Learned estimates of DFT results (not simulated directly)

ML-r²SCAN+rVV10 predicts that Si9H20Cl2O4Mn [P2] has an energy offset between the first and second valence bands of 0.02 eV.
ML-r²SCAN+rVV10 gives V21BiHS41 [Pna21] an energy offset between the first and second valence bands of 0.01 eV.
ML-r²SCAN+rVV10 gives beta-bismuth orthoniobate an energy offset between the first and second valence bands of 0.25 eV.
ML-r²SCAN+rVV10 predicts that Ba2ZnHfSe5 [Cmc21] has an energy offset between the first and second valence bands of 0.01 eV.
ML-DFT (r2SCAN) predicts that Cs3Sr2BaF9 [P-31m] has an energy offset between the first and second valence bands of 0.00 eV.
ML-DFT (r2SCAN) gives Cs4HfO4 [P-1] an energy offset between the first and second valence bands of 0.00 eV.
ML-r²SCAN+rVV10 gives Si14H10Sc2O6 [P21/c] an energy offset between the first and second valence bands of 0.00 eV.
ML-r²SCAN+rVV10 gives K2HgO2 [Ibca] an energy offset between the first and second valence bands of 0.02 eV.
ML-r²SCAN+rVV10 gives SrMg2Re2Hg2Cl18 [P-31m] an energy offset between the first and second valence bands of 0.00 eV.
ML-r²SCAN+rVV10 predicts that RbSnI3 [Pnma] has an energy offset between the first and second valence bands of 0.00 eV.
ML-r²SCAN+rVV10 gives C24H16Cd2P18 [P-1] an energy offset between the first and second valence bands of 0.13 eV.
ML-r²SCAN+rVV10 predicts that RbTl2Br3 [Immm] has an energy offset between the first and second valence bands of 0.35 eV.
ML-DFT (r2SCAN) gives Ti2CoPtBi2 [Pm] an energy offset between the first and second valence bands of 0.01 eV.
ML-r²SCAN+rVV10 gives hafnium(IV) chloride (HfCl4) [P2/c] an energy offset between the first and second valence bands of 0.00 eV.
ML-r²SCAN+rVV10 gives Mo6H20N2O9Ni [P-1] an energy offset between the first and second valence bands of 0.07 eV.
ML-r²SCAN+rVV10 gives cesium hexabromoplatinate(IV) (Cs2PtBr6) [Fm-3m] an energy offset between the first and second valence bands of 0.00 eV.